* KCuO2 (010)/V2O5 (001) heterostructure: ML-r2SCAN+rVV10 with HSE06 band edges valence band discontinuity ΔE_v (positive if higher in KCuO2) 1.37 eV
* glassy Ge6Sb24Se56S14 (at.%): ML-r2SCAN+rVV10 (remark: a learned potential made the glass) mass density ρ_m 4.63 g/cc
* Cd1 Sr2 Zn3 (space group Cm): ML-r²SCAN enthalpy of formation -0.28 eV/atom
* Si0.25Ge0.75/GaAs on GaAs(110): ML-HSE06 + spin-orbit coupling (remark: this method failed a lab check) conduction band discontinuity ΔE_c (positive if higher in GaAs) 0.03 eV
* glassy (SiO2)0.453(MgO)0.384(Sc2O3)0.163: ML-r²SCAN (remark: a learned potential made the glass) predicted bandgap with tail states 4.29 eV
* LaMg2O(PO4)2 (space group C2), (110) surface, from the bulk band edges: ML-r2SCAN+U valence band maximum below the vacuum level 7.44 eV
* Ga1 N4 Sc3 (space group Pmn21), Ga_N defect: ML-r2SCAN with HSE06 band edges (remark: further charges may be stable) transition level ε(+/0) measured from the VBM 2.09 eV
* a-SiO2/a-HfO2 interface with P–B oxide interlayer (cation ratio 75:25): ML-r²SCAN (remark: a learned potential made the glass; this method failed a lab check; the HfO2 is largely crystalline) threshold voltage shift -0.428 V